Estimates for ideal, clean interfaces

cubic LuMg(110)/orthorhombic Y3Ge4(001) stack
functional: ML-r2SCAN+rVV10
ideal work of separation (W_sep): 2.2 J/m2